Approximate values from a learned model for materials that may not exist (not calculations):

| compound | space group | system | theory | remark | transition level above valence band (+1/0) [eV] |
|---|---|---|---|---|---|
| SnV2O6 | C2/m | V vacancy | ML-r²SCAN with HSE06 band edges | further charges may be stable | 0.63 |
| Sr2MgO2Br2 | I4/mmm | Mg on O's site | ML-DFT-HSE06 | further charges may be stable | 3.81 |